{"compound": "CaSnO3/Pb0.5Sr0.5TiO3 heterojunction, (001) orientation, at the in-plane lattice constant of CaZr0.75Ti0.25O3", "method": "an ML model of a dielectric-dependent hybrid + SOC", "remark": "this method failed a lab check", "conduction band offset ΔEc (positive if lower in CaSnO3) [eV]": -0.49}
{"compound": "Ba0.5Pb0.5Hf0.25Sn0.75O3/BiScO3 heterojunction, (001) orientation, at the in-plane lattice constant of BaSn0.25Ti0.75O3", "method": "an ML model of a dielectric-dependent hybrid + SOC", "remark": "this method failed a lab check", "conduction band offset ΔEc (positive if lower in Ba0.5Pb0.5Hf0.25Sn0.75O3) [eV]": 0.00}